Compound & Functional & Interfacial energy [J/m2] \\
\hline
Hf$_5$Si$_3$/Si (110) interface, with Ag segregation & ML-DFT (r2SCAN) & 0.99 \\
CoGa on CdZnTe2(110) & ML-DFT (r2SCAN) & 0.93 \\
ReO$_3$/ZnSe (110) interface & ML-DFT (r2SCAN) & -0.16 \\
PdGe/InP (001) interface & ML-DFT (r2SCAN) & 0.75 \\
PtSn$_2$/O-terminated diamond (111) interface & ML-DFT (r2SCAN) & -2.17 \\
Co$_2$Si/Si (001) interface, with Zr segregation & ML-DFT (r2SCAN) & 0.33 \\
LaH2 on AlN(0001) & ML-DFT (r2SCAN) & 1.42 \\
Co$_2$Si/AlGaN$_2$ (0001) interface & ML-DFT (r2SCAN) & 2.23 \\